Machine-learning estimates, not calculations

{"compound": "TaON (100) on an InPO₄ (011) substrate", "method": "ML-predicted r2SCAN+rVV10", "W_sep [J m⁻²]": 1.7}
{"compound": "CoSn₂ (110) on a TlI (010) substrate", "method": "ML-predicted r2SCAN+rVV10", "remark": "this method failed a lab check: work of separation", "W_sep [J m⁻²]": 0.5}
{"compound": "Pm-3m HfIr3(100) on Cmce Ba2PdF6(100)", "method": "ML-predicted r2SCAN+rVV10", "remark": "this method failed a lab check: work of separation", "W_sep [J m⁻²]": 1.8}
{"compound": "Fm-3m Ag(100) on P63/m Nb3S4(10-10)", "method": "ML-predicted r2SCAN+rVV10", "W_sep [J m⁻²]": 1.5}
{"compound": "MnAs (101̄0) on a ZrTe₃ (001) substrate", "method": "ML-predicted r2SCAN+rVV10", "W_sep [J m⁻²]": 0.5}
{"compound": "ZrRu (111) on a NbIr (110) substrate", "method": "ML-predicted r2SCAN+rVV10", "W_sep [J m⁻²]": 5}
{"compound": "Ti₃AlC (100) on a MoSe₂ (0001) substrate", "method": "ML-predicted r2SCAN+rVV10", "remark": "this method failed a lab check: work of separation", "W_sep [J m⁻²]": 1}
{"compound": "interface between Pt (001) and tetragonal zirconia-structured HfO₂ (001)", "method": "ML-predicted r2SCAN+rVV10", "remark": "this method failed a lab check: a work of adhesion's change between two substrates", "W_sep [J m⁻²]": 1.3}
{"compound": "VH₂ (110) on a Nb₃S₄ (101̄0) substrate", "method": "ML-predicted r2SCAN+rVV10", "W_sep [J m⁻²]": 1.8}
{"compound": "Ge₃N₄ (101̄0) on a NaCl (100) substrate", "method": "ML-predicted r2SCAN+rVV10", "W_sep [J m⁻²]": 0.8}
{"compound": "ScNi₂ (111) on an InAs (110) substrate", "method": "ML-predicted r2SCAN+rVV10", "remark": "this method failed a lab check: work of separation", "W_sep [J m⁻²]": 2.3}
{"compound": "MnPd (110) on an AgGaS₂ (110) substrate", "method": "ML-predicted r2SCAN+rVV10", "remark": "this method failed a lab check: work of separation", "W_sep [J m⁻²]": 1.5}
{"compound": "TaO₂ (100) on a ScNbO₄ (010) substrate", "method": "ML-predicted r2SCAN+rVV10", "remark": "this method failed a lab check: work of separation", "W_sep [J m⁻²]": 1.4}
{"compound": "NbGa₃ (001) on a Cu₃Ge (100) substrate", "method": "ML-predicted r2SCAN+rVV10", "W_sep [J m⁻²]": 2.6}
{"compound": "interface between Fe (110) and Sr₂TiO₄ (001)", "method": "ML-predicted r2SCAN+rVV10", "remark": "this method failed a lab check: a work of adhesion's change between two substrates", "W_sep [J m⁻²]": 1.1}
{"compound": "YAg (110) on a TiO₂ (112) [I4₁/amd] substrate", "method": "ML-predicted r2SCAN+rVV10", "remark": "this method failed a lab check: work of separation", "W_sep [J m⁻²]": 1.9}
{"compound": "SrF₂ (110) on a BaZnO₂ (011̄2) substrate", "method": "ML-predicted r2SCAN+rVV10", "W_sep [J m⁻²]": 1}
{"compound": "Ni₃N (101̄1) on a GeSe (100) substrate", "method": "ML-predicted r2SCAN+rVV10", "remark": "this method failed a lab check: work of separation", "W_sep [J m⁻²]": 2.6}
{"compound": "Pm-3m YbHg(110) on R-3m Ca2PI(0001)", "method": "ML-predicted r2SCAN+rVV10", "remark": "this method failed a lab check: work of separation", "W_sep [J m⁻²]": 0.4}
{"compound": "Zr (101̄1) on an AuI (001) substrate", "method": "ML-predicted r2SCAN+rVV10", "remark": "this method failed a lab check: work of separation", "W_sep [J m⁻²]": 1.8}
{"compound": "C2/m TaTe2(20-1) on C2/m Pt3Si(110)", "method": "ML-predicted r2SCAN+rVV10", "W_sep [J m⁻²]": 1.1}
{"compound": "Cu₃Al (021) on a Pa (110) substrate", "method": "ML-predicted r2SCAN+rVV10", "W_sep [J m⁻²]": 3.3}
{"compound": "Ni (110) on a TaRuSb (110) substrate", "method": "ML-predicted r2SCAN+rVV10", "remark": "this method failed a lab check: work of separation", "W_sep [J m⁻²]": 4.1}
{"compound": "Cm AlGa3N4(010) [wurtzite (11-20)] on I41/a CaZnF4(001)", "method": "ML-predicted r2SCAN+rVV10", "W_sep [J m⁻²]": 2.1}
{"compound": "TmIn₃ (100) on a TiSi (210) substrate", "method": "ML-predicted r2SCAN+rVV10", "W_sep [J m⁻²]": 2}
{"compound": "ScAl₃ (100) on a ZnSnAs₂ (110) substrate", "method": "ML-predicted r2SCAN+rVV10", "remark": "this method failed a lab check: work of separation", "W_sep [J m⁻²]": 1.4}
{"compound": "interface between Ir (001) and Bi₂O₃ (1̄01)", "method": "ML-predicted r2SCAN+rVV10", "remark": "this method failed a lab check: a work of adhesion's change between two substrates", "W_sep [J m⁻²]": 1.6}
{"compound": "Ag(001) on WSi2(101) (molybdenum disilicide structure)", "method": "ML-predicted r2SCAN+rVV10", "remark": "this method has passed no lab check, and failed one on pairs that react", "W_sep [J m⁻²]": 2.3}
{"compound": "interface between Cu (001) and NaTaO₃ (010)", "method": "ML-predicted r2SCAN+rVV10", "remark": "this method failed a lab check: a work of adhesion's change between two substrates", "W_sep [J m⁻²]": 0.7}
{"compound": "P-3m1 CaMg2Bi2(0001) on P63mc CdS(0001)B", "method": "ML-predicted r2SCAN+rVV10", "W_sep [J m⁻²]": 1.1}
{"compound": "HfSi (001) on a TaAs (103) substrate", "method": "ML-predicted r2SCAN+rVV10", "W_sep [J m⁻²]": 2.1}
{"compound": "VRh₃ (100) on an A15 W (100) substrate", "method": "ML-predicted r2SCAN+rVV10", "W_sep [J m⁻²]": 5.8}